Estimates from a network trained on simulations for known or invented materials (not simulated directly):

ML-HSE06 predicts that Cs₂V₃NiTe₂S₆ (C2/c, #15) has a predicted band gap of 1.53 eV.

ML-HSE06 predicts that C₁₀H₁₄ClSN₅O₅ (P-1, #2) has a predicted band gap of 3.71 eV.

ML-evGW0 gives C₂₂H₁₆O₂ (Pc, #7) a predicted band gap of 4.57 eV.

ML-HSE06 gives NaGaSn2O6 (P21) a predicted band gap of 3.51 eV.

ML-HSE06 predicts that La6Co4As5P5 (P2) has a predicted band gap of 0.00 eV.

ML-HSE06 gives Cs₂Ca₂P₃ (Cmcm, #63) a predicted band gap of 0.63 eV.

ML-HSE06 gives HfNb₃O₆ (C2/c, #15) a predicted band gap of 1.41 eV.

ML-HSE06 gives Pb₂SnS₂I₂ (C2/m, #12) a predicted band gap of 1.54 eV.